Machine-learning estimates, not calculations

Substitutional arsenic on the nitrogen site paired with substitutional boron on the aluminum site in AlN was studied in ML-HSE06 (remark: shallow levels aren't counted), where its (3+/4+) CTL above the VBM equals 0.28 eV.
Within estimated HSE06, substitutional carbon on the hafnium site paired with substitutional indium on the hafnium site in m-HfO2 (remark: shallow levels aren't counted) is found to have a (5-/3-) CTL above the VBM of 5.24 eV.
Within surrogate HSE06, substitutional potassium on the zirconium site paired with substitutional scandium on the zirconium site in monoclinic ZrO2 (remark: shallow levels aren't counted) is found to have a (2-/-) CTL above the VBM of 1.29 eV.
Within ML-HSE06, substitutional calcium on the aluminum site paired with beryllium in an interstitial position in α-Al2O3 (remark: shallow levels aren't counted) is found to have a (+/2+) CTL above the VBM of 0.28 eV.
Substitutional oxygen on the carbon site paired with beryllium in an interstitial position in 4H-SiC was studied in ML-estimated HSE06 (remark: shallow levels aren't counted), where its (+/2+) CTL above the VBM equals 2.01 eV.
Within ML-predicted HSE06, substitutional phosphorus on the zirconium site paired with substitutional yttrium on the zirconium site in ordered Hf0.5Zr0.5O2 [Pc, monoclinic] (atomically ordered alloy) (remark: shallow levels aren't counted) is found to have a (0/+) CTL above the VBM of 0.75 eV.
Within estimated HSE06, lithium in an interstitial position paired with manganese in an interstitial position in Si (remark: shallow levels aren't counted) is found to have a (0/+) CTL above the VBM of 0.95 eV.
Substitutional arsenic on the nitrogen site paired with substitutional germanium on the silicon site in beta-Si3N4 [P6_3/m, hexagonal] was studied in ML-HSE06 (remark: shallow levels aren't counted), where its (0/+) CTL above the VBM equals 1.13 eV.